Estimated by a model fitted to DFT

When a film of L12 HfIr3(100) on tetragonal PaAs2(001) is calculated with ML-estimated r2SCAN+rVV10, the interfacial work of separation is 4.88 J/m². When a film of orthorhombic platinum digermanide (110) on cubic lead selenide (100) is calculated with ML-estimated r2SCAN+rVV10 (remark: this method failed a lab check: work of separation), the interfacial work of separation is 0.59 J/m². We ran ML-estimated r2SCAN+rVV10 on I41/amd YSi2(103) on P63/mmc VP(10-10) and found that its interfacial work of separation is 1.74 J/m². When a film of tetragonal TiAlN2(110) [rock salt (100)] on cubic yttrium monoselenide (100) is calculated with ML-estimated r2SCAN+rVV10, the interfacial work of separation is 0.84 J/m². We ran ML-estimated r2SCAN+rVV10 on a film of D022 NbGa3(101) on orthorhombic zirconium digermanide (010) and found that its interfacial work of separation is 2.84 J/m². When a film of CsCl-type LiTl(110) on β-W(100) is calculated with ML-estimated r2SCAN+rVV10, the interfacial work of separation is 2.52 J/m². When a film of bcc sodium(100) on rock-salt gadolinium antimonide (100) is calculated with ML-estimated r2SCAN+rVV10, the interfacial work of separation is 0.9 J/m². We ran ML-estimated r2SCAN+rVV10 on lead(001) on an Al-terminated aluminum diboride (0001) (aluminium diboride type) substrate (remark: this method has passed no lab check, and failed one on pairs that react) and found that its interfacial work of separation is 1.02 J/m². We ran ML-estimated r2SCAN+rVV10 on a film of cubic niobium-germanium(111) on trigonal Ag2BaS2(0001) (remark: this method failed a lab check: work of separation) and found that its interfacial work of separation is 2.57 J/m². We ran ML-estimated r2SCAN+rVV10 on Pm-3m Ti3InN(111) on P-4m2 AlInAs2(100) [zincblende (110)] (remark: this method failed a lab check: work of separation) and found that its interfacial work of separation is 2.07 J/m². When a film of orthorhombic trinickel boride (010) on CrB-type tantalum monoboride (001) is calculated with ML-estimated r2SCAN+rVV10, the interfacial work of separation is 6.05 J/m². We ran ML-estimated r2SCAN+rVV10 on Pm-3n Nb3Te(110) on P-62m TaN(11-20) and found that its interfacial work of separation is 3.97 J/m². When hafnium(0001) on a vanadium nitride (110) (rock salt type) substrate is calculated with ML-estimated r2SCAN+rVV10 (remark: this method has passed no lab check, and failed one on pairs that react), the interfacial work of separation is 4.9 J/m². We ran ML-estimated r2SCAN+rVV10 on a film of L12 NbIr3(100) on bcc tungsten(100) and found that its interfacial work of separation is 5.99 J/m². When a film of C40 tantalum digermanide (0001) on orthorhombic tin monosulfide (100) is calculated with ML-estimated r2SCAN+rVV10 (remark: this method failed a lab check: work of separation), the interfacial work of separation is 1.07 J/m². When I4/mcm Ta2Ni(110) on R-3 BaSnF6(11-20) is calculated with ML-estimated r2SCAN+rVV10 (remark: this method failed a lab check: work of separation), the interfacial work of separation is 3 J/m².